Estimated by a model fitted to DFT

monoclinic HfO2 [P21/c], Al on Hf's site next to interstitial O by ML-predicted HSE06 (remark: shallow levels aren't counted) -> transition level above valence band (+1/0) 1.38 eV
monoclinic ZrO2, sodium at a zirconium site beside an indium atom occupying a zirconium site by surrogate HSE06 (remark: shallow levels aren't counted) -> ε(-2/-4) referenced to the valence band edge 2.02 eV
alpha-GaN, first-neighbour pair formed by La substituting for Ga and C substituting for Ga by ML-predicted HSE06 (remark: shallow levels aren't counted) -> ε(+2/+1) − E_V 0.33 eV
4H-SiC, Bi substituting for Si paired with a Sc atom occupying a C site by estimated HSE06 -> equilibrium binding energy at the conduction band's bottom 0.28 eV
C [Fd-3m], Ga on C's site next to O on C's site by ML-HSE06 (remark: shallow levels aren't counted) -> thermodynamic charge transition level (-1/-2) from the valence band 4.83 eV
β-Si3N4 [P63/m], Be interstitial with substitutional Ta on the Si site as its nearest neighbour by surrogate HSE06 -> binding energy for Ta_Si(-1) + Be_i(0) → Ta_Si–Be_i(-1) 1.8 eV
TiO2 [I41/amd], interstitial Ta atoms in the +3 charge state, anatase by ML-estimated HSE06 -> diffusion barrier 1.76 eV
silicon, 1NN complex of an interstitial Fe atom with an interstitial Si atom by surrogate HSE06 (remark: shallow levels aren't counted) -> depth of the +1/0 level below the CBM 0.7 eV